Properties predicted by machine learning for known or invented materials (not simulated directly):

When ordered SnTe<sub>0.25</sub>S<sub>0.75</sub> (space group #6) (calculated at 300 K) is calculated with ML-r2SCAN+rVV10, the median free path (heat carriers) is 9.6 nm. When Ba<sub>2</sub>Ga<sub>7</sub>Pt<sub>6</sub>Au (space group #35) is calculated with ML-r2SCAN, the reflectance (633 nm) is 62.6 %. We ran ML-r2SCAN+rVV10 on LaMg2BiS5 (space group P21/m) and found that its longitudinal sound speed is 4.76 km/s. When CuHg<sub>2</sub>AlS<sub>4</sub> (space group #82) is calculated with ML-r2SCAN with spin–orbit coupling, the r2SCAN gap with the coupling is 0.44 eV. When C<sub>14</sub>H<sub>17</sub>FN<sub>2</sub>OSe<sub>2</sub> (space group #2) is calculated with ML-r2SCAN with spin–orbit coupling, the valence spin splitting is 0.00 meV. We ran ML-r2SCAN on CsCu<sub>4</sub>IrRu<sub>3</sub> (space group #12) and found that its magnon bandwidth is 313 meV. We ran ML-r2SCAN+U+rVV10 on Al<sub>2</sub>(TeO<sub>3</sub>)Cl<sub>2</sub> (space group #11) and found that its formation energy with spin-orbit coupling is -2.24 eV/atom. When Ba<sub>4</sub>Sb<sub>3</sub>Pb (space group #25) is calculated with ML-PBEsol, the magnetic moment is 0.000 μB/atom.